The following values are all machine-learning estimates of the named functional's results, rather than calculations or measurements. Some random noise has been added.

According to ML-predicted HSE06, the binding energy (energy released when two neutral defects form a neutral pair) for the 1NN complex of an interstitial Al atom with a single Na interstitial in zinc-blende ZnS equals 1.28 eV.
The ML-predicted HSE06 pairing energy (isolated neutral defects minus neutral pair, positive if bound) for a single N interstitial adjacent to one Fe atom in an interstitial position in SiC (F-43m) is 2.6 eV.
Evaluating the binding energy for a single B interstitial next to the Se-on-As substitution in GaAs (F-43m) (remark: all defects neutral) with ML-predicted HSE06 gives about 0.56 eV.
Applied to the nearest-neighbour configuration of F at an interstitial site and a single Ba atom replacing C in C (Fd-3m), ML-predicted HSE06 gives the binding energy (energy released when two neutral defects form a neutral pair) as 2.2 eV.
Our ML-predicted HSE06 estimate of the binding energy (separated minus paired, all defects neutral) for GaN containing Pt at an interstitial site and a single Cu interstitial as nearest neighbours is 1.0 eV.
